Surrogate-model predictions

Crystal; Case; Theory; Result
SiC; vacancy-mediated K_C (V_C partner) in charge state +1, 3C; estimated r2SCAN; migration barrier 5.18 eV
m-HfO2; Be on the Hf sublattice directly beside S substituting for O; estimated HSE06; fixed-charge binding energy (q = +2) 5.31 eV